Rh2NbSn (P4/mmm) was studied in ML-r²SCAN, where its reflectivity (633 nm) equals 57.1 %.
Within ML-r²SCAN, Sr2Ir3Sb4 (Fmmm) is found to have a reflectivity (633 nm) of 48.2 %.
Within ML-r²SCAN+rVV10, La6BBi2N (Fm-3m) is found to have a reflectivity (633 nm) of 34.7 %.
Within ML-r²SCAN, Sr2PdIr3Pb4 (P-4m2) is found to have a reflectivity (633 nm) of 56.4 %.
Within ML-r²SCAN, Y2Mg8Bi4Pd3 (Cmcm) is found to have a reflectivity (633 nm) of 54.3 %.
Within ML-r²SCAN, Sr2Au4C3P (P-4m2) is found to have a reflectivity (633 nm) of 44.7 %.
Ni3In2Sn (P-6m2) was studied in ML-r²SCAN, where its reflectivity (633 nm) equals 56.6 %.
Within ML-r²SCAN, Ti6TaIr5 (Cmmm) is found to have a reflectivity (633 nm) of 64.0 %.
Within ML-r²SCAN, Nb4Rh5Zn (P4/mmm) is found to have a reflectivity (633 nm) of 61.2 %.
Within ML-r²SCAN, CaPtSr5 (P4/mmm) is found to have a reflectivity (633 nm) of 68.3 %.
Zn2TaGa (Fm-3m) was studied in ML-r²SCAN, where its reflectivity (633 nm) equals 46.9 %.
Within ML-r²SCAN, Y3Sc14Cu7Au7C2N7 (C2) is found to have a reflectivity (633 nm) of 43.8 %.
V4Sc41 (F-43m) was studied in ML-r²SCAN, where its reflectivity (633 nm) equals 53.8 %.
Within ML-r²SCAN, TiMn2Nb3Al3Ni27 (P6_3mc) is found to have a reflectivity (633 nm) of 63.7 %.
Si6Cu5 (C2/m) was studied in ML-r²SCAN, where its reflectivity (633 nm) equals 57.8 %.
Within ML-r²SCAN, Be8Ag12Pd5Au21 (Pca2_1) is found to have a reflectivity (633 nm) of 71.7 %.
NbRh6Ga5 (Cmmm) was studied in ML-r²SCAN, where its reflectivity (633 nm) equals 49.1 %.
Within ML-r²SCAN, LaZnSn2 (Cmcm) is found to have a reflectivity (633 nm) of 57.9 %.
Within ML-r²SCAN, Hf3Mn2Ga4 (C2/m) is found to have a reflectivity (633 nm) of 50.8 %.
Mo3Ni (Pm-3n) was studied in ML-r²SCAN, where its reflectivity (633 nm) equals 68.2 %.
CaLa3Ti4Si8Ni4 (R3m) was studied in ML-r²SCAN, where its reflectivity (633 nm) equals 50.5 %.
LuIrAl4GeSi (R3m) was studied in ML-r²SCAN, where its reflectivity (633 nm) equals 51.5 %.
Within ML-r²SCAN, Ti5CS2Br2 (R-3m) is found to have a reflectivity (633 nm) of 53.1 %.
NdMgW (P-62m) was studied in ML-r²SCAN, where its reflectivity (633 nm) equals 59.5 %.
Within ML-r²SCAN, YAl2Ge (R3) is found to have a reflectivity (633 nm) of 60.3 %.
Within ML-r²SCAN, Y2AlSe (Cmcm) is found to have a reflectivity (633 nm) of 45.6 %.
Within ML-r²SCAN, Y3Ag4Al2 (C2/m) is found to have a reflectivity (633 nm) of 64.1 %.
Within ML-r²SCAN, La2Au4Ti3Al (P-4m2) is found to have a reflectivity (633 nm) of 56.1 %.
Within ML-r²SCAN, Ca2CoPdN (P4/mmm) is found to have a reflectivity (633 nm) of 51.0 %.
Within ML-r²SCAN, Cu8ZnAl2 (P2_1/m) is found to have a reflectivity (633 nm) of 86.2 %.
Within ML-r²SCAN, Tb4Ta7NbSi4 (P4/mbm) is found to have a reflectivity (633 nm) of 52.8 %.
Within ML-r²SCAN, Cu3Si2Ge6Mo5Pd18 (C2/m) is found to have a reflectivity (633 nm) of 58.6 %.